Estimates from a network trained on simulations for real and hypothetical materials

[ML-r2SCAN] Mg in Cu at 700 K: Gibbs free energy of grain boundary segregation = -0.45 eV
[ML-r2SCAN] BaSi₂O₂N₂ (Pbcn): bulk modulus K = 120 GPa
[ML-HSE06] GaPdTeO₆ (C2/c): estimated bandgap energy = 1.63 eV
[ML-r2SCAN with hybrid band edges] amorphous Sr0.8Zr0.2O1.2 on InP (remark: a learned potential made the glass; this method failed a lab check): electron barrier height = 2.04 eV
[ML-r2SCAN+rVV10 and PBEsol+U] RaSeSN2 (C2/m): static dielectric constant = 9.1
[ML-r2SCAN] NaGdTiO4 (P-421m), (113) surface: E_surf = 1.02 J/m²
[ML-r2SCAN] Cs2Si3Mo3Pt5 (Cmcm): direction-averaged coefficient of linear thermal expansion (CLTE) at 300 K = 12.7 ×10⁻⁶ K⁻¹
[ML-r2SCAN] ScAgCaS₃ (P2₁/m): static dielectric constant = 20.4